Values estimated by a neural network (not simulated directly):

- monoclinic hafnium tin oxide Hf3Sn7O20 (space group P2/m): ML-DFT (r2SCAN) E_ZPE 70 meV atom⁻¹
- Sc10Ge6B (space group P-31m): ML-DFT (r2SCAN) ε2^inter(0.5 eV) 37